Surrogate-model predictions

ML-r2SCAN+rVV10 gives Pm-3m LaCd (110) grown on C2 Ni5Ge3 (110) a work of interfacial separation of 2.78 J/m².

ML-r2SCAN+rVV10 gives P-3m1 PtTe2 (0001) grown on Im-3m Mo (111) a work of interfacial separation of 2.12 J/m².

ML-r2SCAN+rVV10 gives C2/m Ni3Sn4 (100) grown on P4mm BaTiO3 (100) (remark: this method failed a lab check: work of separation) a work of interfacial separation of 1.47 J/m².

ML-r2SCAN+rVV10 gives I4/mmm WSi2(101) on P63/mmc Nb2GaC(0001) a work of interfacial separation of 4.67 J/m².